Neither calculated nor measured, every value below is a machine-learned model's estimate of what the named method would find. Some random noise has been added.

ML-estimated DFT-r2SCAN | one Au atom in an interstitial position at the interface between lanthanum (fcc) and germanium(111) (remark: an idealized interface) | interfacial segregation energy (energy at the preferred interface site, taking the semiconductor interior as zero) | -4.6 eV
Estimated segregation energy for the N interstitial located at the silicon(110)/zirconium dodecaboride (relaxed from COD 8100741) boundary (remark: an idealized interface) (ML-estimated DFT-r2SCAN): -2.11 eV.
Going by ML-estimated DFT-r2SCAN, the segregation energy (dopant energy at the best interface site minus that inside the semiconductor) for the Ru_i defect at the boundary between silicon(100) and a film of magnesium (hcp) (remark: an idealized interface) should be -2.2 eV.
Entry for the lead/silicon(111) heterointerface hosting an interstitial Zr atom (remark: an idealized interface): ML-estimated DFT-r2SCAN energy of segregation (dopant at the optimal interface site minus dopant in the semiconductor) = -2.3 eV.
Note that the ML-estimated DFT-r2SCAN dopant segregation energy (positive if the dopant prefers the semiconductor interior to every interface site) for the yttrium monosilicide (CrB type)/SiGe(100) heterointerface hosting a single Au interstitial (remark: an idealized interface) is -2.76 eV.
